Estimated by a model fitted to DFT

ML-HSE06 predicts that an I atom occupying a C lattice site next to a Hf atom occupying a Si lattice site (I_C–Hf_Si) in 4H-SiC has a binding energy Eb (> 0 is attractive) for neutral pair from neutral constituents of 0.68 eV.
ML-estimated r2SCAN predicts that V_P-mediated Te_P diffusion in InP (q=0) has a migration barrier of 2.54 eV.
ML-HSE06 gives a Si atom occupying an O lattice site next to an Al atom occupying a Zn lattice site (Si_O–Al_Zn) in ZnO a binding energy Eb (> 0 is attractive) for (Al_Zn–Si_O) (q = +3) from Al_Zn (q = +1) + Si_O (q = +2) of -1.04 eV.
surrogate HSE06 gives a N atom occupying an O lattice site next to a Mo atom occupying a Ga lattice site (N_O–Mo_Ga) in beta-Ga2O3 (C2/m, no. 12) (remark: shallow levels aren't counted) a (0/-) CTL below the CBM of 0.28 eV.
ML-HSE06 gives a S atom occupying an O lattice site next to a Fe atom occupying an Al lattice site (S_O–Fe_Al) in alpha-Al2O3 (R-3c, no. 167) a binding energy Eb (> 0 is attractive) for (Fe_Al–S_O) (q = +2) from Fe_Al (q = 0) + S_O (q = +2) of 0.94 eV.
ML-r2SCAN gives migration of the Mo interstitial in tetragonal ZrO2 (P4_2/nmc, no. 137) (q=+6) a migration barrier of 3.14 eV.
surrogate HSE06 gives a Sn atom occupying a Ge lattice site next to an Ag atom occupying a Si lattice site (Sn_Ge–Ag_Si) in zincblende Si0.5Ge0.5 (F-43m, no. 216) (an ordered alloy) a binding energy Eb (> 0 is attractive) for (Ag_Si–Sn_Ge) (q = -2) from Ag_Si (q = -2) + Sn_Ge (q = 0) of 0.1 eV.
ML-estimated HSE06 gives Lu on W's site next to a vacancy of W in 2H-WS2 (P63/mmc) a binding energy Eb (> 0 is attractive) for (Lu_W–V_W) (q = -3) from Lu_W (q = -1) + V_W (q = -2) of 0.19 eV.
ML-estimated HSE06 gives an interstitial F atom next to a La atom occupying a Ga lattice site (F_i–La_Ga) in GaN a binding energy Eb (> 0 is attractive) for (La_Ga–F_i) (q = 0) from La_Ga (q = 0) + F_i (q = 0) of 0.85 eV.
estimated r2SCAN predicts that migration of the Mn interstitial in ordered ferroelectric Hf0.5Zr0.5O2 (Pc, no. 7) (q=+4) has a migration barrier of 2.38 eV.
ML-estimated HSE06 gives an interstitial Li atom next to a Re atom occupying a Si lattice site (Li_i–Re_Si) in α-quartz SiO2 a binding energy Eb (> 0 is attractive) for neutral pair from neutral constituents of 3.06 eV.
estimated r2SCAN predicts that V_O-mediated I_O diffusion in bixbyite Sc2O3 (Ia-3, no. 206) (q=+1) has a migration barrier of 3.13 eV.
ML-predicted HSE06 gives a Nb atom occupying a W lattice site next to a B atom occupying a W lattice site (Nb_W–B_W) in 2H-WSe2 a binding energy Eb (> 0 is attractive) for p-type limit, EF = Ev of 0.38 eV.
surrogate HSE06 predicts that migration of the As interstitial in GaP (q=+1) has a migration barrier of 0.77 eV.
estimated HSE06 predicts that an interstitial Co atom next to an Y atom occupying a Mg lattice site (Co_i–Y_Mg) in MgO has a binding energy Eb (> 0 is attractive) for (Y_Mg–Co_i) (q = +1) from Y_Mg (q = +1) + Co_i (q = 0) of 0.28 eV.
ML-estimated r2SCAN predicts that migration of the Ga interstitial in fluorite-type CaF2 (Fm-3m, no. 225) (q=+3) has a migration barrier of 1.93 eV.
ML-predicted HSE06 predicts that V_Si-mediated Sb_Si diffusion in Si (q=+2) has a migration barrier of 1.6 eV.
ML-predicted HSE06 gives an interstitial Cl atom next to a S atom occupying an O lattice site (Cl_i–S_O) in tetragonal SnO a binding energy Eb (> 0 is attractive) for neutral pair from neutral constituents of 0.27 eV.
ML-predicted HSE06 gives a Cd atom occupying a Ga lattice site next to a Be atom occupying a Zn lattice site (Cd_Ga–Be_Zn) in ZnGaInO4 (P2/m, no. 10) (an ordered alloy) a binding energy Eb (> 0 is attractive) for neutral pair from neutral constituents of 0.35 eV.
surrogate HSE06 predicts that S on Ge's site next to interstitial Na in diamond-cubic Ge (Fd-3m) has a binding energy Eb (> 0 is attractive) for (S_Ge–Na_i) (q = +1) from S_Ge (q = 0) + Na_i (q = +1) of 0.63 eV.
estimated r2SCAN predicts that Ta migration by the interstitial mechanism in AlAs (F-43m) (zinc-blende, charge +2) has a migration barrier of 1.87 eV.
estimated HSE06 gives Si on Hf's site next to interstitial Na in HfO2 (Pca21) a binding energy Eb (> 0 is attractive) for (Si_Hf–Na_i) (q = -1) from Si_Hf (q = -2) + Na_i (q = +1) of 1.11 eV.
estimated HSE06 predicts that an Y atom occupying a B lattice site next to a S atom occupying a N lattice site (Y_B–S_N) in BN (F-43m, no. 216) (remark: shallow levels aren't counted) has a (2+/+) CTL above the VBM of 0.13 eV.
surrogate HSE06 predicts that N on O's site next to interstitial Cl in HfSiO4 (I41/amd) has a binding energy Eb (> 0 is attractive) for (N_O–Cl_i) (q = 0) from N_O (q = -1) + Cl_i (q = +1) of 1.9 eV.
estimated r2SCAN gives migration of the Na interstitial in bixbyite Y2O3 (Ia-3, no. 206) (q=+1) a migration barrier of 1.27 eV.
ML-estimated r2SCAN gives migration of the P interstitial in ZnTe (q=+1) a migration barrier of 0.53 eV.
ML-estimated HSE06 predicts that a Zn atom occupying a Sn lattice site next to a Se atom occupying an O lattice site (Zn_Sn–Se_O) in tetragonal rutile SnO2 has a binding energy Eb (> 0 is attractive) for neutral pair from neutral constituents of 2.7 eV.
ML-estimated HSE06 gives Ta on B's site next to Ti on B's site in cubic BAs (F-43m) a binding energy Eb (> 0 is attractive) for (Ta_B–Ti_B) (q = +1) from Ta_B (q = +1) + Ti_B (q = 0) of 0.4 eV.
ML-HSE06 gives migration of the Ag interstitial in hexagonal La2O3 (P-3m1, no. 164) (q=+2) a migration barrier of 0.99 eV.
surrogate HSE06 predicts that a P atom occupying a Mo lattice site next to a Be atom occupying a Mo lattice site (P_Mo–Be_Mo) in 2H-MoS2 (remark: shallow levels aren't counted) has an acceptor ionization energy (0/-) of 0.23 eV.
estimated HSE06 predicts that a N monovacancy next to a Te atom occupying a N lattice site (V_N–Te_N) in beta-Si3N4 has a binding energy Eb (> 0 is attractive) for (Te_N–V_N) (q = -3) from Te_N (q = -1) + V_N (q = -2) of 2.05 eV.
surrogate HSE06 gives an In atom occupying a Be lattice site next to an In atom occupying a Be lattice site (In_Be–In_Be) in wurtzite BeO (P6_3mc, no. 186) a binding energy Eb (> 0 is attractive) for neutral pair from neutral constituents of 2.15 eV.